| Compound | Method | Remark | Schottky barrier height for electrons [eV] |
|---|---|---|---|
| AlN(000-1) with a NbCr2 overlayer | ML-r2SCAN with HSE06 band edges | this method failed a lab check | 1.94 |